Surrogate-model predictions

compound, method, remark, result
R-3m Ba3P2O8(01-15) on P63/mmc WS2(0001), ML-r²SCAN+rVV10, -, separation work 0.4 J m⁻²
orthorhombic CrB(010) grown on tetragonal Hf2Si(001), ML-r²SCAN+rVV10, -, separation work 5.6 J m⁻²
tetragonal NbAs(103) grown on tetragonal Ir3Si(001), ML-r²SCAN+rVV10, -, separation work 3.5 J m⁻²
Cc Cu2SiSe3(010) on F-43m CuCl(110), ML-r²SCAN+rVV10, -, separation work 0.6 J m⁻²
F-43m ZnSe(111)A on R-3m RbDyO2(10-14), ML-r²SCAN+rVV10, -, separation work 0.7 J m⁻²
Pm-3n Nb3Te(110) on Pnma SnSe(100), ML-r²SCAN+rVV10, this method failed a lab check: work of separation, separation work 2.5 J m⁻²
Al(001) deposited on Si-terminated Mo3Si(110), ML-r²SCAN+rVV10, "this method has passed no lab check, and failed one on pairs that react", ideal work of separation (W_sep) 2.5 J m⁻²
cubic MgAu(100) grown on D8m W5Si3(110), ML-r²SCAN+rVV10, -, separation work 3.1 J m⁻²
cubic HgF2(100) grown on cubic ScPdSb(100), ML-r²SCAN+rVV10, -, separation work 2.7 J m⁻²
Fm-3m ScSe(100) on P-421c Pd4Se(110), ML-r²SCAN+rVV10, -, separation work 2.8 J m⁻²
tetragonal Cs2HgO2(001) grown on cubic ZnSe2(100), ML-r²SCAN+rVV10, -, separation work 0.3 J m⁻²
P-4m2 AlInP2(001) [zincblende (100)] on P4mm BaTiO3(100), ML-r²SCAN+rVV10, -, separation work 1.2 J m⁻²
Ni(111) deposited on B-terminated ScB2(0001), ML-r²SCAN+rVV10, "this method has passed no lab check, and failed one on pairs that react", ideal work of separation (W_sep) 5.4 J m⁻²
orthorhombic ZrSi(001) grown on B2 NdZn(110), ML-r²SCAN+rVV10, -, separation work 2.5 J m⁻²
monoclinic MoO2(010) grown on tetragonal Na2HgO2(110), ML-r²SCAN+rVV10, this method failed a lab check: work of separation, separation work 0.5 J m⁻²
C49 HfGe2(021) grown on hexagonal AlN(10-10), ML-r²SCAN+rVV10, this method failed a lab check: work of separation, separation work 1.3 J m⁻²
tetragonal Hf2Si(101) grown on B2 TbZn(110), ML-r²SCAN+rVV10, -, separation work 2.8 J m⁻²
Fm-3m TaN(100) on P4/mbm V3B2(100), ML-r²SCAN+rVV10, -, separation work 5.2 J m⁻²
cubic RuAl(110) grown on cubic VFeSb(110), ML-r²SCAN+rVV10, this method failed a lab check: work of separation, separation work 4.5 J m⁻²
cubic TaC(100) grown on monoclinic LaTaO4(100), ML-r²SCAN+rVV10, this method failed a lab check: work of separation, separation work 0.9 J m⁻²
hexagonal MnAs(10-10) grown on L12 ScRh3(100), ML-r²SCAN+rVV10, -, separation work 3.2 J m⁻²
tetragonal ZnGa2Se4(100) grown on tetragonal In2S3(001), ML-r²SCAN+rVV10, -, separation work 0.2 J m⁻²
tetragonal MoO2(001) grown on tetragonal Ba2OTe(001), ML-r²SCAN+rVV10, this method failed a lab check: work of separation, separation work 1.2 J m⁻²
CuAu-type NbIr(110) grown on NaCl-type NdTe(100), ML-r²SCAN+rVV10, -, separation work 2.4 J m⁻²